To the reader: each result here is what a machine-learned model estimates the named functional would give, not a calculation or measurement. Some random noise has been added.

For a C–Pt defect pair (C_Ge–Pt_Ge) in α-germanium, the binding energy Eb for neutral pair from neutral constituents (positive = bound) at the ML-predicted HSE06 hybrid DFT level of theory is about -0.1 eV.
According to ML-predicted HSE06 hybrid DFT, the attachment energy (one extra neutral interstitial joining a neutral cluster, positive if bound) for Cr at an interstitial site bound to a dopant-vacancy complex of composition Sb4V in diamond-cubic Ge equals 1.43 eV.
For reference, the ML-predicted HSE06 hybrid DFT association energy (> 0 is attractive) for neutral pair from neutral constituents for vanadium on a lattice site complexed with an interstitial Zr atom in diamond-cubic germanium is 1.7 eV.
In ML-predicted HSE06 hybrid DFT, the binding energy (positive if they attract) (between neutral defects) associated with a substitutional Br impurity at the Si site complexed with a substitutional Mn impurity at the Ge site in zinc-blende SiGe (alloy in an ordered configuration) is about 2.2 eV.
In the ML-predicted HSE06 hybrid DFT description of a nearest-neighbor P$_\text{Si}$–Zn$_\text{Si}$ pair in diamond cubic silicon, the binding energy (positive if they attract) (between neutral defects) is 1.93 eV.
